{"formula": "amorphous Mg0.63Ti0.37OxNy (N/(N+O) = 0.32)", "xc": "ML-HSE06", "remark": "a learned potential made the glass", "predicted gap with tail states [eV]": 3.3}
{"formula": "InSnBr2Cl", "sg": "Imm2", "case": "(011) surface", "xc": "ML-r2SCAN+rVV10", "surface energy [J/m2]": 0.2}